{"formula": "Cr dissolved in Cu at 650 K", "xc": "ML-r²SCAN", "Gibbs energy of GB segregation [eV]": -0.30}
{"formula": "Mn dissolved in Ir at 600 K", "xc": "ML-r²SCAN", "Gibbs energy of GB segregation [eV]": -0.16}
{"formula": "Hg dissolved in Co at 700 K", "xc": "ML-r²SCAN", "Gibbs energy of GB segregation [eV]": -0.70}
{"formula": "Tl dissolved in Ni at 650 K", "xc": "ML-r²SCAN", "Gibbs energy of GB segregation [eV]": -0.97}
{"formula": "Ti dissolved in Cu at 700 K", "xc": "ML-r²SCAN", "Gibbs energy of GB segregation [eV]": -0.43}
{"formula": "K in Ag at 700 K", "xc": "ML-r²SCAN", "Gibbs energy of GB segregation [eV]": -0.80}
{"formula": "Ti dissolved in Cu at 400 K", "xc": "ML-r²SCAN", "Gibbs energy of GB segregation [eV]": -0.48}
{"formula": "Cr dissolved in Ag at 550 K", "xc": "ML-r²SCAN", "Gibbs energy of GB segregation [eV]": -0.04}